## Cu3Au7Al2 (P-1), (110) surface
ML-r²SCAN+rVV10 results
electron work function: 4.87 eV